Surrogate-model predictions

Compound & Symmetry & Case & Functional & Remark & (2−/1−) thermodynamic transition level above the valence band edge [eV] \\
\hline
α-Al2O3 & R-3c & Mo on Al's site next to interstitial Cu & ML-predicted HSE06 hybrid DFT & shallow levels aren't counted & 7.53 \\